crystal & symmetry & case & theory & remark & result \\
\hline
tetragonal BaMgCo4P4 & P4/mmm, tetragonal & - & ML-r2SCAN+rVV10 & - & real part of the dielectric constant at a wavelength of 633 nm -0.6 \\
rhombohedral ScCrO3 (scandium chromite) & R-3, rhombohedral & - & ML-r2SCAN and HSE06 & - & optical polarizability 6.9 Å³ per formula unit \\
monoclinic Y3Hf5N9 & Cm, monoclinic & - & ML-r²SCAN & - & cohesion energy 7.05 eV atom⁻¹ \\
monoclinic Y2Hf2O7 (yttrium hafnate) & P2_1/m, monoclinic & hafnium interstitial & ML-r2SCAN with HSE06 band edges & further charges may be stable & (0/-1) level's depth below the conduction band minimum 0.61 eV \\
orthorhombic BaPt4Zr & Cmcm, orthorhombic & - & ML-r²SCAN & - & imaginary permittivity ε″ at 633 nm 22.8 \\
HfZn5 & Cmmm & - & ML-r²SCAN & - & 12 component of the elastic stiffness tensor in Voigt notation 79 GPa \\
monoclinic Pd3Sc4Ag2 & C2/m, monoclinic & - & ML-r²SCAN & - & product of resistivity and mean free path 16.3 ×10⁻¹⁶ Ω m² \\
monoclinic Li2La7Ga21Te43MoO6 & P2_1/m, monoclinic & - & ML-r²SCAN & - & magnetic moment 0.003 μB per atom \\
BaF2(110)/PbS(100) interface & - & - & ML-r2SCAN+rVV10 & - & interface dipole (ID) -1.10 eV \\
orthorhombic Hf3Ni4Si4 & Immm, orthorhombic & - & ML-r²SCAN & probably metallic, and in good metals electrons carry most of the heat & minimum lattice thermal conductivity 1.28 W/m-K \\
monoclinic Ca2La3Co2 & C2/m, monoclinic & - & ML-r²SCAN & - & cell volume per atom 30.7 Å³ per atom \\
monoclinic Pb3(PO4)2 (lead phosphate) & C2/c, monoclinic & - & ML-r²SCAN & - & hole-polaron binding energy E_b 233 meV \\